Rough figures, taken from calculations and perturbed at random.

If you need the transition level below conduction band (-2/-4) for substitutional phosphorus on the silicon site paired with substitutional nitrogen on the oxygen site (P_Si–N_O) in HfSiO4 (hafnium silicate) (I41/amd) (remark: N_O–P_Si(-4) has rearranged away from the named sites; some electrons of N_O–P_Si(-4) may be the host's own), approximate hybrid DFT (HSE06) gives about 0.63 eV.
If you need the conduction offset (film less substrate) for the trigonal CaZn2As2(10-11)/orthorhombic silver thiophosphate (010) heterointerface, approximate r2SCAN+rVV10 with HSE06 band edges gives about 0.5 eV.
What does approximate DFT (r2SCAN) give for the migration barrier (in all three dimensions) of interstitial silicon (Si_i) diffusion in fluorite-type calcium fluoride (q = 0)? about 0.57 eV.
Estimated segregation energy per defect for the Ru(10-13) GB with C_i at site 1 and C_Ru at the small-volume site (approximate DFT (r2SCAN)): about -0.06 eV.
Result for substitutional Be on the Al or Ga site at the AlAs/GaAs(001) heterointerface (0.78 × 10¹⁴ atoms per square centimeter), approximate DFT (r2SCAN) level, segregation energy (from the interior of AlAs): about -0.29 eV.
For a system consisting of interstitial palladium (Pd_i) diffusion in zircon-type ZrSiO4 (q = +2), the approximate DFT (r2SCAN) upper bound on the migration barrier (in all three dimensions) is about 2.87 eV.
Checked the approximate hybrid DFT (HSE06) metastable transition level below conduction band (+2/+1) for silicon on the nitrogen site paired with substitutional hafnium on the silicon site (Si_N–Hf_Si) in beta-silicon nitride (P63/m) and got about 3.74 eV.
Here the electron barrier for silver(111) on top of strontium molybdate (001) is given by approximate r2SCAN+rVV10 with HSE06 band edges as about 0.72 eV.
Entry for Zn migration by the vacancy mechanism in Ti (P63/mmc, hcp, on Ti's site, paired with a vacancy of Ti): approximate DFT (r2SCAN) activation energy of diffusion = 3.40 eV.
The transition level above valence band (+2/+1) obtained with approximate hybrid DFT (HSE06) for substitutional silicon on the hafnium site paired with substitutional indium on the hafnium site (Si_Hf–In_Hf) in monoclinic hafnium oxide (P21/c) (remark: the host may rearrange around In_Hf–Si_Hf(+1); the host may rearrange around In_Hf–Si_Hf(+2)) is 0.4 eV.
Approximate r2SCAN (Ansatz, on a learned potential's structure, coarse mesh) puts the segregation energy per defect for a Σ = 5 (100) twist boundary in tungsten with nitrogen occupying interstice 2 at about -3.46 eV.
Evaluating the metastable transition level above valence band (-1/-2) for substitutional indium on the hafnium site (In_Hf) in ferroelectric orthorhombic hafnium oxide with approximate hybrid DFT (HSE06) gives about 6.10 eV.
Next is S in place of Ge or Si at the interface of Ge on Si(110) (1.59×10¹⁴ per cm²), where approximate DFT (r2SCAN) puts the segregation energy (from the interior of Ge) at about -0.07 eV.
The approximate r2SCAN (VASP, relaxed) data give the shift of the electron barrier for substitutional Ga on Si site 6 (2 Ti and 4 Si neighbours) in plane 2 of the a-Ti0.50Si0.50/Si contact (wide sample 3) as 0.17 eV.
